Crystal; Symmetry; Theory; Remark; Result
ordered CuGaTe0.5S1.5; C2; ML-DFT (r2SCAN); -; effective mass of electrons 0.153 m_0
non-crystalline Se66Sb13Sn12Si9; -; ML-r2SCAN+D3; a learned potential made the glass; estimated E_g excluding tail states 1.45 eV
cubic Co3O4(110)/tetragonal BaMoO4(001); -; ML-r2SCAN+rVV10; this method failed a lab check; work of separation W_sep 1.14 J/m2
film of amorphous Sc2O3 on GaP; -; ML-r2SCAN with hybrid band edges; "a learned potential made the glass; this method failed a lab check"; conduction band discontinuity ΔE_c (positive if higher in Sc2O3) 1.32 eV
cubic SiC2N4(110)/cubic CaS(100); -; ML-r2SCAN+rVV10; this method failed a lab check; work of separation W_sep 0.29 J/m2
Cr(110) deposited on lithium niobate-structured LiTaO3(11−20); -; ML-r2SCAN+rVV10 with HSE06 band edges; -; n-SBH 0.98 eV
Zn(0001) deposited on rock salt-structured SrO(001); -; ML-r2SCAN+rVV10 with HSE06 band edges; -; n-SBH 2.18 eV
HoCd2; P6/mmm; ML-DFT (r2SCAN); -; plasma energy 5.53 eV